ML-r2SCAN gives the amorphous SiO2/HfO2 interface modified by an oxide layer of 75 at.% Y and 25 at.% Eu on a cation basis (remark: a learned potential made the glass; this method failed a lab check; the HfO2 is largely crystalline) a threshold shift of -0.406 V.

ML-r2SCAN predicts that Cs2PbSe2 in Pmma has a static dielectric constant of 10.3.

ML-HSE06 gives K4BeP2(0001) surface in R-3m (from the bulk band edges) an ionization potential of 2.62 eV.

ML-r2SCAN gives RbEu(SeO4)2 in P-1 a formation energy of -1.57 eV per atom.